Estimated by a model fitted to DFT

compound, method, remark, work of separation W_sep [J m-2]
ZrSi(001)/Cu(100) stack, ML-predicted r2SCAN+rVV10, -, 3.05
Pnma SrNbO3(010) on Pnma CaSnO3(010), ML-predicted r2SCAN+rVV10, this method failed a lab check: work of separation, 3.09
Fm-3m Tl2PtCl6(110) on Fm-3m NaH(100), ML-predicted r2SCAN+rVV10, -, 0.29
TiSi2(010) [Cmcm]/WC(11-20) stack, ML-predicted r2SCAN+rVV10, -, 4.3
Zn(0001) on TiO2(101) (rutile structure), ML-predicted r2SCAN+rVV10, this method failed a lab check: a work of adhesion's change between two substrates, 0.74
cubic LaAlO3(100)/PrAlO3(01-12) stack, ML-predicted r2SCAN+rVV10, -, 2.35
Co(0001) in contact with N-terminated Ta2N(−12−11), ML-predicted r2SCAN+rVV10, "this method has passed no lab check, and failed one on pairs that react", 3.78
YIr2(100)/NaMgF3(010) stack, ML-predicted r2SCAN+rVV10, this method failed a lab check: work of separation, 1.26